According to ML-r²SCAN+rVV10 shifted to the HSE06 gap, Ge8H12BClN4Se2Be (space group P-1) has a predicted optical absorption onset relative to E_g of 0.169 eV.
According to ML-r²SCAN+rVV10 shifted to the HSE06 gap, B2S3 (space group R-3c) has a predicted optical absorption onset relative to E_g of 0.163 eV.
According to ML-r²SCAN shifted to the HSE06 gap, K₂Mg₂Hg₃F₁₂ (space group P2₁3, cubic) has a predicted optical absorption onset relative to E_g of 0.740 eV.
At the ML-r²SCAN shifted to the HSE06 gap level, Sr₂SiAs₄CO₁₆ (space group C2/m, monoclinic) shows a predicted optical absorption onset relative to E_g of 0.577 eV.
At the ML-r²SCAN shifted to the HSE06 gap level, GdYO₃ (space group P2₁/m, monoclinic) shows a predicted optical absorption onset relative to E_g of 0.385 eV.
At the ML-r²SCAN shifted to the HSE06 gap level, Al(SeO₄)F (space group C2/c, monoclinic) shows a predicted optical absorption onset relative to E_g of 0.767 eV.
According to ML-r²SCAN+rVV10 shifted to the HSE06 gap, GeSiS (space group P1̄, triclinic) has a predicted optical absorption onset relative to E_g of 0.384 eV.
According to ML-r²SCAN shifted to the HSE06 gap, SrCuAsS3 (space group Pbam) has a predicted optical absorption onset relative to E_g of 0.300 eV.
At the ML-r²SCAN+rVV10 shifted to the HSE06 gap level, Cs₂Li₂CeS₄ (space group C2/m, monoclinic) shows a predicted optical absorption onset relative to E_g of 0.266 eV.
At the ML-r²SCAN+rVV10 shifted to the HSE06 gap level, Cs₂LiNpI₆ (space group I4̄2m, tetragonal) shows a predicted optical absorption onset relative to E_g of 0.217 eV.
At the ML-r²SCAN shifted to the HSE06 gap level, Ba₂BiNbO₆ (space group Pn3̄, cubic) shows a predicted optical absorption onset relative to E_g of 0.093 eV.
At the ML-r²SCAN+rVV10 shifted to the HSE06 gap level, K₃NpBi₃S₈ (space group R3̄m, rhombohedral) shows a predicted optical absorption onset relative to E_g of 0.525 eV.